A fitted model's guesses for possibly hypothetical materials

[ML-r2SCAN+D3] amorphous S31Se69 (remark: a learned potential made the glass): formation energy per atom (ΔEf) = 0.08 eV atom⁻¹
[ML-RPBE] MgAl3SiP5 (P1), (431) surface: E_ads(H) from RPBE = 0.18 eV
[ML-r2SCAN+rVV10] BiGe2Hg2I10Mg2 (P1, no. 1): hole mass = 1.22 m_0
[an ML model of a dielectric-dependent hybrid + spin-orbit coupling] K0.5Na0.5Ta0.75Nb0.25O3/KTa0.5Sb0.5O3 on CaZrO3(001) (remark: this method failed a lab check): barrier height for electrons going from K0.5Na0.5Ta0.75Nb0.25O3 to KTa0.5Sb0.5O3 = 0.93 eV
[ML-r²SCAN] Ca2O8SeW (Pnc2, no. 30), neutral missing O atom, O-rich limit: formation enthalpy = 1.20 eV
[ML-r2SCANh] Ca3Lu2O6 (I4/mmm, no. 139) (remark: without LO-TO splitting): ω_max(Γ) = 653 cm-1
[ML-r²SCAN] LaRuSi (P4/nmm), neutral Ru vacancy, Ru-rich: formation enthalpy = 2.27 eV
[ML-r²SCAN] BaGaBi2 (I4/mmm): formation energy per atom = -0.54 eV atom⁻¹